Estimates, from a fitted model

Per our discussion, Cs12Hg3I2Br20 has an ML-estimated band gap of 2.87 eV.
Just to confirm, the room-temperature ML-estimated fundamental gap of Cs₀.₁Rb₀.₉Cl (cesium rubidium chloride) is 8.03 eV.
"GaP0.65Sb0.35","ML-estimated fundamental band gap","1.47 eV"
BaSe₉TeYb₆ shows an ML-estimated band gap of around 1.21 eV.